Output of a DFT surrogate for possibly hypothetical materials

C10H14ClN5O4 (space group #11), vacancy on the N sublattice, Δμ at the growth limit of lowest defect ΔHf; ML-r2SCAN with HSE06 band edges (remark: further charges may be stable); formation energy with Fermi level in mid gap: 1.70 eV
ZnGeO3 (space group #161), H in an interstitial position; an ML model of the study of a defect (r2SCAN, against HSE06's band edges) (remark: further charges may be stable); defect's formation energy in mid-gap, under the growth that favours it: 0.24 eV
CaCNO4 (space group #53), vacancy on the O sublattice, Δμ at the growth limit of lowest defect ΔHf; ML-r2SCAN+rVV10 with HSE06 band edges (remark: further charges may be stable); formation energy with Fermi level in mid gap: 2.06 eV
Cs10CuP4Au (space group #2), vacancy on the Cs sublattice, Δμ at the growth limit of lowest defect ΔHf; ML-r2SCAN+rVV10 with HSE06 band edges (remark: further charges may be stable); formation energy with Fermi level in mid gap: 0.52 eV
Pd2La2O5 (space group #84), La on the Pd site, Δμ at the growth limit of lowest defect ΔHf; ML-r2SCAN with HSE06 band edges (remark: further charges may be stable); formation energy with Fermi level in mid gap: 2.13 eV
ScAsO4 (space group I41/amd), Ge on Sc's site, in the growth that favours it most; ML-r2SCAN with HSE06 band edges (remark: further charges may be stable); formation energy with Fermi level in mid gap: 1.73 eV
ordered GaAs0.75Sb0.25 (space group #215), Sb self-interstitial, Δμ at the growth limit of lowest defect ΔHf; ML-r2SCAN+rVV10 with HSE06 band edges (remark: further charges may be stable); formation energy with Fermi level in mid gap: 3.76 eV
Al3Ge10P3 (space group Pmm2), As on P's site; an ML model of the study of a defect (r2SCAN+rVV10, against HSE06's band edges, with one trapped carrier's self-interaction removed) (remark: further charges may be stable); defect's formation energy in mid-gap, under the growth that favours it: -0.07 eV
ZnCu2GeSe2S2 (space group #5), substitutional Co impurity at the Ge site; an ML model of the study of a defect (r2SCAN, against HSE06's band edges) (remark: further charges may be stable); defect's formation energy in mid-gap, under the growth that favours it: 1.03 eV
ordered Mg0.5Cd0.5Se (space group #115), substitutional Bi impurity at the Se site; an ML model of the study of a defect (r2SCAN+rVV10, against HSE06's band edges) (remark: further charges may be stable); defect's formation energy in mid-gap, under the growth that favours it: 1.94 eV
InScO3 (space group #148), substitutional vanadium impurity at the Sc site, Δμ at the growth limit of lowest defect ΔHf; ML-r2SCAN with HSE06 band edges (remark: further charges may be stable); formation energy with Fermi level in mid gap: -0.07 eV
Al4Zn6TeSe11 (space group Cmmm), Te vacancy, in the growth that favours it most; ML-r2SCAN+rVV10 with HSE06 band edges (remark: further charges may be stable); formation energy with Fermi level in mid gap: 2.18 eV